ML estimates for possibly hypothetical materials (not calculations):

ML-r2SCAN predicts that CrThO10Br2 (space group #82) has an electron band mass of 10.4 m0.
ML-r2SCAN predicts that ZrCa2Si4O12 (space group #11) has an electron band mass of 1.72 m0.
ML-r2SCAN gives FrNa2CrH6 (space group Fm-3m) an electron band mass of 0.75 m0.
ML-r²SCAN+U+rVV10 predicts that VScLiCl6 (space group #163) has an electron band mass of 7.5 m0.
ML-r²SCAN+rVV10 predicts that GdS2BrCl (space group #63) has an electron band mass of 3.2 m0.
ML-r²SCAN+U gives Ba3MnO5 (space group I4/mcm) an electron band mass of 10.1 m0.
ML-r²SCAN+rVV10 gives YLiTeS (space group #157) an electron band mass of 0.61 m0.
ML-r2SCAN gives TaNbO2N2 (space group C2/m) an electron band mass of 1.16 m0.
ML-r²SCAN+rVV10 gives LuBaBO4 (space group #12) an electron band mass of 0.85 m0.
ML-r2SCAN gives In3Hf3LuN8 (space group #1) an electron band mass of 0.35 m0.
ML-r2SCAN predicts that ZrCaBaO4 (space group #62) has an electron band mass of 0.75 m0.
ML-r²SCAN+rVV10 predicts that UBr2Cl (space group Cmcm) has an electron band mass of 0.97 m0.